TaCo (#221), (110) face; ML-RPBE; Cl adsorption energy (RPBE) -2.0 eV
interface of SrZr0.25Ti0.75O3 with AgNbO3, strained to CaTiO3 (001); an ML model of a dielectric-dependent hybrid with spin–orbit coupling (remark: this method failed a lab check); valence band offset Ev(first layer) − Ev(second layer) -1.2 eV
1L-WS2 supported on HfTe2; ML-r2SCAN+rVV10; unrelaxed work of separation W_sep 0.3 J/m2
SnAg2Te2Se (#36), Y substitutional on Te, at the chemical potential limit most favorable to the defect; ML-r2SCAN+rVV10 with HSE06 band edges (remark: further charges may be stable); defect formation energy with EF halfway between the VBM and CBM 2.3 eV